Estimates, from a fitted model

For each compound: ML-estimated bulk modulus K [GPa]; ML-estimated heat of formation [eV/atom]; ML-estimated total thermal conductivity [W/(cm K)]
KZnCl3 is 17.3 -1.82 0.0089
ordered Cd0.5Zn0.5O is 132 -1.52 0.103
samarium copper germanide SmCuGe is 87 -0.70 0.104
Fd-3m Mg0.89Fe1.11SiO4 is 183 -2.67 0.0449
Hf2AlCr intermetallic is 125 -0.25 0.129
magnesium nitride Mg5N4 is 119 -0.84 0.099
CuWO3Cl2 is 41.4 -1.54 0.0211
Zr0.77Ce0.23O2 is 161 -3.75 0.0397
lithium lead oxide Li6PbO5 is 80 -1.86 0.0367
EuGd6S10 is 81 -2.35 0.0140
Nb9B12Se13 is 64 -0.86 0.244
Ca6AlSiN4 is 74 -0.98 0.0432
B0.5C0.5N0.67 is 46.5 -0.45 0.51
Fe2.925Ca0.077Ba0.0041Mg0.069Al1.9Si3O12 is 178 -2.76 0.0432
Mg5MnBi3 is 41.0 -0.29 0.0180
LaCrO2.97H0.03 is 187 -3.18 0.0486
cesium rubidium zinc selenide Cs0.6225Rb0.2075Zn1.72Se2 is 30.0 -1.05 0.0081
nickel ruthenium germanide Ni2RuGe is 206 -0.25 0.137
zinc hydride is 23.2 0.04 0.0501
Rh0.85Ir0.15 intermetallic is 280 0.00 1.36
Pt3Tl4P6O24 is 46.4 -1.77 0.0283
DyAlC is 114 -0.55 0.233
Ni0.95Co0.05CO3 is 132 -1.48 0.064
Ca2.99Al0.06Fe1.94Si3Ni0.01O12 is 156 -2.99 0.074